1. monoclinic Hf2Te(001)/chalcopyrite-type CuPN2(101) Schottky contact: ML-r2SCAN+rVV10 with HSE06 band edges (remark: this method failed a lab check) barrier height ΦBn 1.84 eV